Machine-learning estimates, not calculations

At the ML-predicted r²SCAN+rVV10 level, CuPd(110) on LaScO3(010) (orthorhombic perovskite structure) (remark: this method failed a lab check: a work of adhesion's change between two substrates) shows an ideal work of separation of 1.37 J m-2. At the ML-predicted r²SCAN+rVV10 level, Sb(01-15) on hexagonal C(0001) shows an ideal work of separation of 0.23 J m-2. At the ML-predicted r²SCAN+rVV10 level, ScSi(111) on CdF2(111) (remark: this method failed a lab check: work of separation) shows an ideal work of separation of 1.51 J m-2. At the ML-predicted r²SCAN+rVV10 level, Cu(111) on Tl2PtCl6(111) (remark: this method failed a lab check: work of separation) shows an ideal work of separation of 1.11 J m-2. According to ML-predicted r²SCAN+rVV10, P-6m2 TaN(10-10) on P63/mmc NiSb(10-10) has an ideal work of separation of 0.71 J m-2. According to ML-predicted r²SCAN+rVV10, Nb3B2(100) on AuZn(110) has an ideal work of separation of 3.2 J m-2. According to ML-predicted r²SCAN+rVV10, I41/amd Mo2N(101) on P63/mmc NiAs(10-10) has an ideal work of separation of 3.67 J m-2. According to ML-predicted r²SCAN+rVV10, C2/m TaAs2(20-1) on P6/mmm Li3N(11-20) (remark: this method failed a lab check: work of separation) has an ideal work of separation of 1.67 J m-2. At the ML-predicted r²SCAN+rVV10 level, HfMo2(111) on Pt3Si(110) shows an ideal work of separation of 5.47 J m-2. At the ML-predicted r²SCAN+rVV10 level, Ru(10-10) on NbAs(001) shows an ideal work of separation of 5.33 J m-2. According to ML-predicted r²SCAN+rVV10, Hf5Si3(10-10) on KNiF3(100) (remark: this method failed a lab check: work of separation) has an ideal work of separation of 1.49 J m-2. According to ML-predicted r²SCAN+rVV10, Nb3B4(001) on MgH2(110) (remark: this method failed a lab check: work of separation) has an ideal work of separation of 2.79 J m-2. At the ML-predicted r²SCAN+rVV10 level, NaBr(100) on Ba5Nb4O15(0001) shows an ideal work of separation of 0.39 J m-2. At the ML-predicted r²SCAN+rVV10 level, BaHfN2(001) on MgO(100) shows an ideal work of separation of 0.76 J m-2. According to ML-predicted r²SCAN+rVV10, BaAgP(10-12) on RbYS2(10-14) has an ideal work of separation of 0.68 J m-2. According to ML-predicted r²SCAN+rVV10, Sr3As4(110) on InN(11-20) has an ideal work of separation of 1.39 J m-2. According to ML-predicted r²SCAN+rVV10, MoC(10-10) on YAg(110) has an ideal work of separation of 3.39 J m-2. According to ML-predicted r²SCAN+rVV10, TaSi2(10-11) on PtTe2(0001) has an ideal work of separation of 1.26 J m-2. According to ML-predicted r²SCAN+rVV10, P-6m2 NbN(10-11) on Pnma ZrGe(110) has an ideal work of separation of 2.81 J m-2. According to ML-predicted r²SCAN+rVV10, Pnma PdGe(011) on R-3m PdCoO2(01-15) has an ideal work of separation of 2.48 J m-2. According to ML-predicted r²SCAN+rVV10, Mg(0001) on AcOCl(001) (remark: this method failed a lab check: work of separation) has an ideal work of separation of 0.17 J m-2. At the ML-predicted r²SCAN+rVV10 level, Ti3AlN(110) on PtGe2(110) shows an ideal work of separation of 4.3 J m-2. According to ML-predicted r²SCAN+rVV10, TlBiS2(0001) on LaSeF(0001) has an ideal work of separation of 1.06 J m-2. At the ML-predicted r²SCAN+rVV10 level, P6/mmm SrPd5(10-10) on P6/mmm YbSi2(11-21) shows an ideal work of separation of 4.3 J m-2. At the ML-predicted r²SCAN+rVV10 level, TiGa3(112) on Cr2O3(01-12) (remark: this method failed a lab check: work of separation) shows an ideal work of separation of 2.12 J m-2. According to ML-predicted r²SCAN+rVV10, P63/mmc La(0001) on P6/mmm ZrB2(10-11) has an ideal work of separation of 2.81 J m-2. At the ML-predicted r²SCAN+rVV10 level, Ag(001) on top of ZrSi2(001) (C49 type) (remark: this method has passed no lab check, and failed one on pairs that react) shows an ideal work of separation of 2.08 J m-2. At the ML-predicted r²SCAN+rVV10 level, TaSi2(10-10) on Nb3B4(001) shows an ideal work of separation of 4.08 J m-2. At the ML-predicted r²SCAN+rVV10 level, Bi2GeO5(100) on Au2O3(100) shows an ideal work of separation of 1.73 J m-2. According to ML-predicted r²SCAN+rVV10, Co2MnGe(100) on Ba2ZnN2(101) (remark: this method failed a lab check: work of separation) has an ideal work of separation of 1.12 J m-2. At the ML-predicted r²SCAN+rVV10 level, CuScO2(11-22) on Na2O(110) shows an ideal work of separation of 1.59 J m-2. According to ML-predicted r²SCAN+rVV10, Sr(10-10) on YAg(110) has an ideal work of separation of 1.2 J m-2.